Estimates, from a fitted model

# ML-estimated bandgap [electron-volts]; ML-estimated ΔH_f [eV/atom]; ML-estimated melting point [K]; ML-estimated static dielectric constant ε(0)
RbS4SiTm is 3.54, -1.65, 1400, 9.9
Gd2Ir2O5S2 is 1.46, -2.12, 1800, 13.8
OS is 3.51, -0.85, 290, 4.35
Cs2O3Pt is 1.67, -1.22, 1100, 8.0
CsCu2S6Se is 1.93, -0.39, 740, 8.1
Cs3Sb0.28Bi1.72Cl9 is 3.00, -1.62, 930, 11.1
Br3CsZn is 5.10, -1.60, 680, 6.9
Cu0.6Zn1.4CTe2O6 is 2.87, -1.25, 1000, 9.8